Surrogate-model predictions

- α-Al2O3, complex of a F_O substitution and an extra, interstitial N atom: ML-estimated HSE06 pair binding energy (F_O(-1) + N_i(-1) → F_O–N_i(-2)) 1.32 eV
- hexagonal La2O3, interstitial cobalt beside carbon in place of one lanthanum atom: ML-HSE06 binding energy of the pair in charge state +4 0.97 eV
- 4H-SiC (P63mc), nearest-neighbor pair of oxygen replacing a carbon atom and fluorine on the carbon site: estimated HSE06 binding energy for E_F pinned at the conduction band's bottom 1.72 eV
- C-type Y2O3, Li substituting for Y directly beside an interstitial Ni atom: surrogate HSE06 binding energy associated with Li_Y(-2) + Ni_i(+1) → Li_Y–Ni_i(-1) 1.58 eV
- wurtzite GaN (P63mc), Cl interstitial beside Mn replacing a Ga atom: ML-estimated HSE06 stabilization energy of the pair in Mn_Ga(0) + Cl_i(+1) → Mn_Ga–Cl_i(+1) 1 eV
- ZnSe (F-43m), interstitial S diffusion, zinc-blende, charge 0: surrogate r2SCAN rate-limiting migration barrier 0.63 eV
- GeO2, As(i) in charge state -1, rutile: ML-estimated r2SCAN energy barrier for diffusion (excluding formation) 1.11 eV
- crystalline InGaZnO4, with Ga and Zn ordered in rows, Na_In-W_In complex: estimated HSE06 Fermi-level-dependent binding energy at mid-gap 2.33 eV
- β-Si3N4, 1NN complex of a single Li interstitial with substitutional Fe on the Si site: ML-estimated HSE06 complex binding energy for total charge +1 0.26 eV
- HfO2 (Pca21), Sn_Hf-Sn_Hf complex: ML-estimated HSE06 (remark: shallow levels aren't counted) location of ε(-2/-4) above the valence band edge 4.88 eV
- cubic InP (F-43m), F on P's site next to O on P's site: surrogate HSE06 (remark: shallow levels aren't counted) transition level above valence band (+2/+1) 0.58 eV
- zircon (ZrSiO4), Ga on the Zr sublattice with Re at a site normally held by Si as its nearest neighbour: ML-predicted HSE06 (remark: shallow levels aren't counted) charge transition level (+1/0) below the conduction band minimum 3.19 eV
- fluorite CaF2, phosphorus at a calcium site beside beryllium in place of one calcium atom: ML-estimated HSE06 pair binding energy (Be_Ca(-1) + P_Ca(-3) → Be_Ca–P_Ca(-4)) 0.75 eV
- diamond cubic Si, P_Si-Si_i complex: ML-HSE06 binding energy (Fermi level at the conduction band's bottom) 1.51 eV
- ZrO2 (P21/c), Pd_i [+1], monoclinic: ML-predicted HSE06 energy barrier for diffusion (excluding formation) 2.72 eV
- Sc2O3 (Ia-3), interstitially diffusing Sn carrying total charge 0, bixbyite: surrogate r2SCAN long-range migration barrier 1.3 eV